Surrogate-model predictions

crystal, symmetry, system, functional, result
beta-N4Si3, -, Ta-Nb pair (TaSi–NbSi), estimated DFT-HSE06, E_bind (> 0 is attractive) for Nb_Si′ + Ta_Si′ -> (Nb_Si-Ta_Si)′′ 0.88 eV
CuAu-I ordered In0.5Ga0.5As, -, "Mg-La pair (MgGa–LaGa), chemically ordered alloy", ML-predicted DFT-HSE06, E_bind (> 0 is attractive) for neutral defects 0.05 eV
cubic O3Sc2, -, Co-Sn pair (Co_i–Sn_Sc), ML-predicted DFT-HSE06, E_bind (> 0 is attractive) for Sn_Sc• + Co_i•• -> (Sn_Sc-Co_i)••• -0.5 eV
hexagonal GeO2, -, Mn-B pair (MnGe–BGe), ML-DFT-HSE06, E_bind (> 0 is attractive) for neutral defects 1.88 eV
monoclinic Ga2O3, -, Li-Sc pair (Li_i–Sc_Ga), surrogate DFT-HSE06, E_bind (> 0 is attractive) for Fermi level at the host's own trapped hole's level 0.06 eV
InP, -, Re-Ca pair (ReIn–CaIn), surrogate DFT-HSE06, E_bind (> 0 is attractive) for Ca_In′ + Re_In•• -> (Ca_In-Re_In)• 0.65 eV
alpha-BeO, -, Mo-In pair (MoBe–InBe), estimated DFT-HSE06, E_bind (> 0 is attractive) for neutral defects 1.33 eV
monoclinic HfO2, P21/c, Re on Hf's site next to interstitial O, estimated DFT-HSE06, E_bind (> 0 is attractive) for Re_Hf• + O_i′′ -> (Re_Hf-O_i)′ 0.61 eV
Si2N2O, Cmc21, Mg on Si's site next to interstitial F, surrogate DFT-HSE06, E_bind (> 0 is attractive) for Mg_Si× + F_i× -> (Mg_Si-F_i)× 1.64 eV
theta-Al2O3, -, Ti-Ge pair (TiAl–GeAl), surrogate DFT-HSE06, E_bind (> 0 is attractive) for Ge_Al′ + Ti_Al′ -> (Ge_Al-Ti_Al)′′ -0.14 eV
4H-CSi, -, Sn-O pair (SnSi–OC), ML-estimated DFT-HSE06, E_bind (> 0 is attractive) for neutral defects 1.14 eV
zinc-blende GaSb, F-43m, Fe on Ga's site next to Nb on Ga's site, ML-estimated DFT-HSE06, E_bind (> 0 is attractive) for Fe_Ga′ + Nb_Ga× + h⁺ -> (Fe_Ga-Nb_Ga)× 0.05 eV
Ge, -, N-I pair (NGe–IGe), ML-DFT-HSE06, E_bind (> 0 is attractive) for neutral defects 2.04 eV
AsGa, -, Li-Te pair (Li_i–Te_As), estimated DFT-HSE06, E_bind (> 0 is attractive) for neutral defects -0.34 eV
GaN, -, Mn-Cl pair (Mn_i–Cl_i), ML-estimated DFT-HSE06, E_bind (> 0 is attractive) for Cl_i• + Mn_i•• -> (Cl_i-Mn_i)••• -0.42 eV
wurtzite AlN, P63mc, Re on Al's site next to interstitial Mn, surrogate DFT-HSE06, E_bind (> 0 is attractive) for neutral defects 1.21 eV
2H-S2W, -, Ga-Cl pair (GaS–ClS), ML-estimated DFT-HSE06, E_bind (> 0 is attractive) for neutral defects 1.18 eV
low quartz (O2Si), -, complex of interstitial vanadium and the O vacancy, surrogate DFT-HSE06, E_bind (> 0 is attractive) for V_O•• + vanadium_i•• -> (V_O-vanadium_i)•••• -2.09 eV
hexagonal La2O3, P-3m1, Ni-F pair (Ni_i–F_O), estimated DFT-HSE06, E_bind (> 0 is attractive) for F_O• + Ni_i× -> (F_O-Ni_i)• 0.16 eV
2H-MoS2, P63/mmc, Ti on Mo's site next to interstitial Cr, estimated DFT-HSE06, E_bind (> 0 is attractive) for Ti_Mo′′ + Cr_i•• -> (Ti_Mo-Cr_i)× 2.09 eV
ordered Hf0.5Zr0.5O2, Pc, "Cd-As pair (CdZr–AsHf), chemically ordered alloy", ML-DFT-HSE06, E_bind (> 0 is attractive) for As_Hf• + Cd_Zr• -> (As_Hf-Cd_Zr)•• 0.44 eV
alpha-CaF2, -, F-Ga pair (F_i–Ga_Ca), estimated DFT-HSE06, E_bind (> 0 is attractive) for Ga_Ca• + F_i× -> (Ga_Ca-F_i)• 0.21 eV
GaInO4Zn, P2/m, "vacancy-Ta pair (VO–TaIn), chemically ordered alloy", surrogate DFT-HSE06, E_bind (> 0 is attractive) for E_F at midgap -1 eV
OZn, -, Ga-C pair (GaZn–CO), estimated DFT-HSE06, E_bind (> 0 is attractive) for neutral defects 1.5 eV